Ba2(BO3)I (space group P-3m1), at 300 K
functional: ML-r2SCAN meta-GGA
isochoric heat capacity: 1.39 MJ/(m³ K)

Sr2OSe (space group P4/nmm, tetragonal), at a temperature of 300 K
functional: ML-r2SCAN+rVV10
isochoric heat capacity: 1.57 MJ/(m³ K)